Estimated by a model fitted to DFT

Crystal	Theory	Remark	Interfacial work of separation [J m⁻²]
rock-salt InTe (111)/pyrite-type PdSb2 (111)	surrogate r2SCAN+rVV10	-	1.8
tetragonal TiGa3 (112)/β-Mo2N (100)	surrogate r2SCAN+rVV10	-	2.9
Pm-3m MgAu(111) on Pnnm InS(100)	surrogate r2SCAN+rVV10	this method failed a lab check: work of separation	1.1
cubic Mo3Si (111)/fcc Th (100)	surrogate r2SCAN+rVV10	-	3.5
hexagonal Ta2GaC (0001)/tetragonal Pt3Ge (101)	surrogate r2SCAN+rVV10	-	5.3
hexagonal MoTe2 (0001)/cubic GaN (111)A	surrogate r2SCAN+rVV10	-	0.8
Ga(010) on ZrO2(210) (polar orthorhombic hafnia structure)	surrogate r2SCAN+rVV10	this method failed a lab check: a work of adhesion's change between two substrates	0.8
cubic LaN (100)/cubic BaTe (100)	surrogate r2SCAN+rVV10	-	0.5
hexagonal WC (10-10)/tetragonal ZnGa2S4 (100)	surrogate r2SCAN+rVV10	this method failed a lab check: work of separation	0.9
Ir (111) coating on LaAlO3 (10−14)	surrogate r2SCAN+rVV10	this method failed a lab check: a work of adhesion's change between two substrates	1.4
TaN (10-11) (P-6m2)/tetragonal MoO2 (100)	surrogate r2SCAN+rVV10	-	3.4
orthorhombic Mo2C (101)/hexagonal Mg (0001)	surrogate r2SCAN+rVV10	-	2.8
rhombohedral As (0001)/rock-salt CdO (100)	surrogate r2SCAN+rVV10	this method failed a lab check: work of separation	0.6
PbFCl-type NdOCl (001)/cubic SrSe (100)	surrogate r2SCAN+rVV10	-	0.2
hexagonal YGa2 (10-11)/bcc Nb (110)	surrogate r2SCAN+rVV10	-	3
tetragonal HgI2 (001)/cubic YNiBi (100)	surrogate r2SCAN+rVV10	-	1.3
tetragonal Ba2ZrO4 (001)/tetragonal AgGaS2 (101)	surrogate r2SCAN+rVV10	-	0.9
orthorhombic SiSe2 (110)/hexagonal GaN (10-10)	surrogate r2SCAN+rVV10	-	0.4
C40 NbGe2 (10-11)/hexagonal NiSb (10-10)	surrogate r2SCAN+rVV10	-	1.9
cubic Na2Se (110)/tetragonal Ca4Sb2O (001)	surrogate r2SCAN+rVV10	-	0.7
tetragonal Ba2ZrO4 (001)/cubic MgAl2O4 (100)	surrogate r2SCAN+rVV10	-	1.5
rhombohedral RbDyS2 (10-14)/orthorhombic perovskite NaMgF3 (010)	surrogate r2SCAN+rVV10	-	0.7
Cmcm ZrSi(111) on I4/mmm TiAl3(101)	surrogate r2SCAN+rVV10	-	2.6
β-Ta2N (11-2-1)/L12 ThRh3 (100)	surrogate r2SCAN+rVV10	-	5.2
rhombohedral Ga2O3 (0001)/rhombohedral MoS2 (0001)	surrogate r2SCAN+rVV10	-	0.5
cubic ZrRu (111)/hexagonal PdTe (10-10)	surrogate r2SCAN+rVV10	-	3
Pm-3m TiTc(110) on P63/mmc Ru(10-11)	surrogate r2SCAN+rVV10	-	5.7
cubic NdSe (100)/orthorhombic FeAl6 (100)	surrogate r2SCAN+rVV10	-	1.4
Be (0001) coating on B-terminated Mo2B (001)	surrogate r2SCAN+rVV10	this method has passed no lab check, and failed one on pairs that react	3.7
body-centered tetragonal In (110)/tetragonal CuMnAs (001)	surrogate r2SCAN+rVV10	-	2.1
Mg (0001) coating on B-terminated MoB2 (0001)	surrogate r2SCAN+rVV10	this method has passed no lab check, and failed one on pairs that react	2.9
marcasite-type OsSb2 (110)/cubic antiperovskite Ca3PN (100)	surrogate r2SCAN+rVV10	-	1.5